Learned estimates of DFT results for materials that may not exist (not simulated directly)

With ML-DFT (r2SCAN), we obtain for BaMgZnCdO4 (#115) a hole mass of 1.88 m_e.

With ML-DFT (r2SCAN), we obtain for Bi24O37 (#19) a hole mass of 8.4 m_e.

Calculations on C23H14Br2O (#2) with ML-r2SCAN+rVV10 yield a hole mass of 7.7 m_e.

Calculations on Si3S4 (#12) with ML-HSE06 with spin-orbit coupling where it matters, averaged at 300 K yield a mean hole mass in HSE06 of 0.57 mₑ.

With ML-DFT (r2SCAN), we obtain for LiS2 (#122) a hole mass of 4.0 m_e.

With ML-r2SCAN+U, we obtain for TlCs2TiCr2O8 (#5) a hole mass of 10.0 m_e.

With ML-r2SCAN+rVV10, we obtain for RbAgZrS3 (#63) a hole mass of 0.66 m_e.

Calculations on Sr2YGaSe5 (#36) with ML-DFT (r2SCAN) yield a hole mass of 1.04 m_e.

With ML-r2SCAN+U, we obtain for K3Co2TbO6 (#12) a hole mass of 5.2 m_e.

Calculations on Li5GaF8 (#65) with ML-DFT (r2SCAN) yield a hole mass of 7.1 m_e.

Calculations on C6H10CuN2O6S (P-1) with ML-r2SCAN+rVV10 yield a hole mass of 13.9 m_e.

Calculations on CaCo2O4 (Cmcm) with ML-r2SCAN+U yield a hole mass of 4.7 m_e.

With ML-DFT (r2SCAN), we obtain for Lu3LaO6 (#148) a hole mass of 4.0 m_e.

With ML-r2SCAN+U, we obtain for AlFeMo2P4O18 (#72) a hole mass of 10.0 m_e.

With ML-r2SCAN+U, we obtain for magnesium orthovanadate (#212) a hole mass of 7.8 m_e.

Calculations on K3Pb2NpS6 (#12) with ML-r2SCAN+rVV10 yield a hole mass of 2.10 m_e.

With ML-r2SCAN+U, we obtain for TlLa2NiO6 (#14) a hole mass of 0.84 m_e.

With ML-r2SCAN+rVV10, we obtain for CsKSn2Se2 (P3m1) a hole mass of 0.38 m_e.

With ML-DFT (r2SCAN), we obtain for GdAlTeO6 (Cm) a hole mass of 4.1 m_e.

With ML-r2SCAN+U, we obtain for Sr3Li8MgNi4F24 (Fm-3m) a hole mass of 16.6 m_e.

Calculations on Cu5(NH3)4(AsN)6 (#14) with ML-r2SCAN+rVV10 yield a hole mass of 2.94 m_e.

Calculations on Ba3BiN (#166) with ML-r2SCAN+rVV10 yield a hole mass of 0.36 m_e.

With ML-DFT (r2SCAN), we obtain for NbCd7Pb3O3F25 (C2/c) a hole mass of 9.0 m_e.

Calculations on Ca3ZnS4 (#31) with ML-r2SCAN, averaged at 300 K, over all directions yield a mean hole mass of 1.94 mₑ.